Machine-learning estimates (not simulated directly):

## Nb₄GaAl₂Bi in P6̄m2
ML-DFT-r2SCAN results
lightness (L*): 76.6

## Ba₄PdGa₃ in Pmm2
ML-DFT-r2SCAN results
lightness (L*): 73.6

## Y2MnIr3 in R-3m
ML-DFT-r2SCAN results
lightness (L*): 80.2

## Hf₂In₁₀CoPd in Amm2
ML-DFT-r2SCAN results
lightness (L*): 83.3

## Cu2F in Pc
ML-r²SCAN+rVV10 results
lightness (L*): 71.1

## Zr₆OsSn₂ in P6̄2m
ML-DFT-r2SCAN results
lightness (L*): 75.6

## Ca₄Bi₃Sb in P3m1
ML-r²SCAN+rVV10 results
lightness (L*): 69.9

## La₂YInTe₄ in P2/m
ML-r²SCAN+rVV10 results
lightness (L*): 57.1

## Ga3Co3SnRh in I4/mmm
ML-DFT-r2SCAN results
lightness (L*): 75.2

## V₂Rh₅Sc in Amm2
ML-DFT-r2SCAN results
lightness (L*): 84.2

## SrCaCuGe₂Si in Fmmm
ML-DFT-r2SCAN results
lightness (L*): 72.3

## CaSiGe₃Pt in I4mm
ML-DFT-r2SCAN results
lightness (L*): 78.4